These notes report only estimates from a machine-learned model of what the named methods would give, not calculations or measurements. Some random noise has been added.

For an interstitial Zr atom and one Co atom in place of a host B atom in adjacent positions in the BN (P63/mmc) lattice (remark: all defects neutral), the defect-pair binding energy at the estimated HSE06 level of theory is 4.0 eV.
We consider Be substituting for Zn adjacent to the Re_Zn substitutional defect in zinc-blende ZnTe, for which the estimated HSE06 binding energy (drop in energy from two distant neutral defects to one neutral pair) is about 0.8 eV.
In the estimated r2SCAN description of Ni(111) on N-ended ε-Fe2N-type Ta2N(11-21) with an amount of Al equivalent to 1/4 ML where the two meet (remark: not checked against measurements), the interfacial work of separation is about 2.26 J/m2.
The estimated r2SCAN+rVV10 functional places the relaxed work of adhesion for the Pd(111)/α-cristobalite-type SiO2(101) interface with 12.2 atoms of H per square nanometre (remark: this method failed a lab check: a work of adhesion's change between two substrates) at 0.44 J/m².
For the nearest-neighbour configuration of a single As atom replacing Cd and a vacancy on the Cd sublattice in zinc-blende CdTe, we find the estimated HSE06 neutral binding energy (referenced to the two isolated neutral defects, positive if pairing is favoured) to be 1.6 eV.
Next is one P atom in place of a host Si atom at the interface of TaSn2 (relaxed from COD 1527604) on Si(001) (remark: an idealized interface), where estimated r2SCAN puts the segregation energy (dopant energy at the best interface site minus that inside the semiconductor) at -1.1 eV.
The estimated r2SCAN+rVV10 relaxed film-substrate work of separation for the TiAl(101)-on-CaF2(111) (fluorite structure) interface carrying 5.9 atoms of O per square nanometre (remark: this method failed a lab check: a work of adhesion's change between two substrates) is 0.59 J/m².
If you need the relaxed film-substrate work of separation for the Nb(110)/Ta2B(101) (CuAl2 structure) boundary decorated with Zr at a coverage of 0.83 ML (remark: not checked against measurements), estimated r2SCAN gives about 3.1 J/m².
System: interstitial Al bound to a vacancy decorated with one Si on adjacent substitutional sites in Ge (Fd-3m); functional: estimated HSE06; interstitial detachment energy (cost of moving the added interstitial far from the cluster, all species neutral): 5.68 eV.
The short answer is that the estimated r2SCAN+rVV10 relaxed work of adhesion for a layer of Ir(111) on a substrate of Al-ended 312 MAX-type Ti3AlC2(0001) with Mn at a dose of 1.1e15 cm^-2 sandwiched between them (remark: this method has passed no lab check, and failed one on pairs that react) is about 4.56 J/m².
The pairwise binding energy that estimated HSE06 assigns to a defect pair in silicon with Au substituting for Si next to the Al-on-Si substitution (remark: all defects neutral) is 0.9 eV.
Estimated r2SCAN puts the minimum segregation energy (interface minus semiconductor interior, at the most favourable site) for the Mg-on-Ge substitution at the interface between VRh3 and Ge(001) (remark: an idealized interface) at about -1.7 eV.
For a complex of Y on a host lattice site and the Ba-on-Si substitution at nearest-neighbour separation in Si, we find the estimated HSE06 pair binding energy (neutral charge states, negative if unbound) to be about 2.4 eV.
Note that the estimated HSE06 pairing energy (isolated neutral defects minus neutral pair, positive if bound) for the first-neighbour pair formed by vanadium at an interstitial site and an interstitial Fe atom in silicon is about 1.3 eV.
Applied to the Rh(111)/β-gallia-type Ga2O3(010) stack with H at a coverage of 0.57 ML between the layers (remark: this method failed a lab check: a work of adhesion's change between two substrates), estimated r2SCAN+rVV10 gives the relaxed work of separation (impurity left on the energetically preferred surface) as about 1.5 J/m2.
Next is Ba(110) in contact with VC(110) (rock salt structure) across an interface containing 10.1 atoms of Cl per square nanometre (remark: this method has passed no lab check, and failed one on pairs that react), where estimated r2SCAN+rVV10 puts the relaxed work of separation (impurity left on the energetically preferred surface) at about 1.56 J/m2.
